Values estimated by a neural network for known or invented materials (not first-principles results)

ScRhIr6(311) surface in Fm-3m, #225 by ML-DFT (r2SCAN) => vacuum work function 4.67 eV